At room temperature the ML-estimated average volume per atom of Mg<sub>4</sub>AgSb<sub>3</sub>O<sub>12</sub> is approximately 10.9 Å³.

Na<sub>3</sub>SrMnN<sub>3</sub> (RT): ML-estimated band gap E_g = 0.67 eV